1. AgCa2Ta3O10 (P4/mmm): ML-r²SCAN me* (∥ ab) 0.35 m₀
2. RbKLiAlF6 (R-3m): ML-r²SCAN me* (∥ ab) 0.55 m₀
3. Cs4PbBr6 (R-3c): ML-r2SCAN+rVV10 me* (∥ ab) 2.16 m₀
4. ZnSnMoO6 (P42nm): ML-r2SCAN+U me* (∥ ab) 1.34 m₀